Estimated by a model fitted to DFT

3C-Ag(110)/tetragonal Pt3Ge(211) stack by surrogate r²SCAN+rVV10 -> work per unit area to separate the interface into two free surfaces 2.33 J/m²
tetragonal MoSi2(001)/cubic TmAu(110) stack by surrogate r²SCAN+rVV10 -> work per unit area to separate the interface into two free surfaces 3.02 J/m²
trigonal MgBe2N2(0001)/trigonal GeO2(10-11) stack by surrogate r²SCAN+rVV10 -> work per unit area to separate the interface into two free surfaces 1.84 J/m²
AlN(11−20) with a Co(0001) overlayer by surrogate r²SCAN+rVV10 (remark: this method failed its lab check) -> reversible work per unit area to separate the interface into two free surfaces 2.25 J/m²
hexagonal NbN(10-10)/cubic ZrRh3(100) stack by surrogate r²SCAN+rVV10 -> work per unit area to separate the interface into two free surfaces 3.39 J/m²
monoclinic Pt3Si(110)/rhombohedral Y2C(0001) stack by surrogate r²SCAN+rVV10 -> work per unit area to separate the interface into two free surfaces 3.93 J/m²
hexagonal Sc5Si3(0001)/face-centered cubic Al(110) stack by surrogate r²SCAN+rVV10 -> work per unit area to separate the interface into two free surfaces 2.69 J/m²
P63/mmc Ti2GaN(0001) on I4/mmm Ca4Bi2O(001) by surrogate r²SCAN+rVV10 (remark: this method failed a lab check: work of separation) -> work per unit area to separate the interface into two free surfaces 1.61 J/m²
BaO(110) with a Zr(0001) overlayer by surrogate r²SCAN+rVV10 (remark: this method failed a lab check: a work of adhesion's change between two substrates) -> reversible work per unit area to separate the interface into two free surfaces 2.18 J/m²
3C-Ag(111)/hexagonal SrCuAs(0001) stack by surrogate r²SCAN+rVV10 (remark: this method failed a lab check: work of separation) -> work per unit area to separate the interface into two free surfaces 0.94 J/m²
cubic La2Hf2O7(110)/cubic LuNiSb(110) stack by surrogate r²SCAN+rVV10 -> work per unit area to separate the interface into two free surfaces 1 J/m²
quartz-type GeO2(0001) with a Ce(001) overlayer by surrogate r²SCAN+rVV10 (remark: this method failed a lab check: a work of adhesion's change between two substrates) -> reversible work per unit area to separate the interface into two free surfaces 1 J/m²
cubic TmAu(110)/β-Ta2N(10-10) stack by surrogate r²SCAN+rVV10 -> work per unit area to separate the interface into two free surfaces 3.04 J/m²
Im-3m Li(110) on Fd-3m YNi2(100) by surrogate r²SCAN+rVV10 -> work per unit area to separate the interface into two free surfaces 1.8 J/m²
CsCl-type YAg(111)/hexagonal TiSe(10-10) stack by surrogate r²SCAN+rVV10 -> work per unit area to separate the interface into two free surfaces 1.55 J/m²
CsCl-type TiTc(111)/γ-Mg2GeO4(111) stack by surrogate r²SCAN+rVV10 (remark: this method failed a lab check: work of separation) -> work per unit area to separate the interface into two free surfaces 2.43 J/m²
orthorhombic Mo2C(010)/hexagonal Ho(0001) stack by surrogate r²SCAN+rVV10 -> work per unit area to separate the interface into two free surfaces 4.01 J/m²
cuprite Cu2O(110)/orthorhombic BaMgF4(010) stack by surrogate r²SCAN+rVV10 -> work per unit area to separate the interface into two free surfaces 0.83 J/m²
NiAs-type RhTe(10-11)/tetragonal ScVO4(100) stack by surrogate r²SCAN+rVV10 (remark: this method failed a lab check: work of separation) -> work per unit area to separate the interface into two free surfaces 0.4 J/m²
tetragonal WB(112)/hexagonal Zr(10-11) stack by surrogate r²SCAN+rVV10 -> work per unit area to separate the interface into two free surfaces 4.62 J/m²
Pnma Ni2Si(001) on Cmcm Ta3N5(001) by surrogate r²SCAN+rVV10 (remark: this method failed a lab check: work of separation) -> work per unit area to separate the interface into two free surfaces 2.57 J/m²
tetragonal WSi2(101)/hexagonal YGa2(0001) stack by surrogate r²SCAN+rVV10 -> work per unit area to separate the interface into two free surfaces 3.01 J/m²
Pna21 ZnCl2(010) on Fddd Sc2S3(001) by surrogate r²SCAN+rVV10 -> work per unit area to separate the interface into two free surfaces 0.81 J/m²
Ca(111) on TaB(101) (CrB structure) by surrogate r²SCAN+rVV10 (remark: this method has passed no lab check, and failed one on pairs that react) -> reversible work per unit area to separate the interface into two free surfaces 2.3 J/m²
fcc Cu(100)/rhombohedral ZnPtF6(01-12) stack by surrogate r²SCAN+rVV10 (remark: this method failed a lab check: work of separation) -> work per unit area to separate the interface into two free surfaces 1.17 J/m²
cubic Fe(110)/orthorhombic Sr3GeO(001) stack by surrogate r²SCAN+rVV10 (remark: this method failed a lab check: work of separation) -> work per unit area to separate the interface into two free surfaces 1.25 J/m²
cubic HfW2(110)/TiO2(101) (I41/amd) stack by surrogate r²SCAN+rVV10 (remark: this method failed a lab check: work of separation) -> work per unit area to separate the interface into two free surfaces 2.37 J/m²
cubic HfW2(100)/tetragonal HgI2(001) stack by surrogate r²SCAN+rVV10 (remark: this method failed a lab check: work of separation) -> work per unit area to separate the interface into two free surfaces 2.24 J/m²
RhSi(001) with a Ni(111) overlayer by surrogate r²SCAN+rVV10 (remark: this method has passed no lab check, and failed one on pairs that react) -> reversible work per unit area to separate the interface into two free surfaces 3.64 J/m²
tetragonal Ti4O5(001)/B1 NaH(100) stack by surrogate r²SCAN+rVV10 (remark: this method failed a lab check: work of separation) -> work per unit area to separate the interface into two free surfaces 1.23 J/m²
Cmcm BaCu4S3(010) on P-3m1 AgScSe2(10-10) by surrogate r²SCAN+rVV10 -> work per unit area to separate the interface into two free surfaces 0.51 J/m²
I222 Ag2BaSnS4(010) on P4/nmm AgLaOS(001) by surrogate r²SCAN+rVV10 -> work per unit area to separate the interface into two free surfaces 0.68 J/m²